Properties predicted by machine learning for real and hypothetical materials (not calculations).

1. BaNi₃O₁₂Pd₄ in Im3̄, No. 204: ML-r²SCAN+U ħω_p 1.39 eV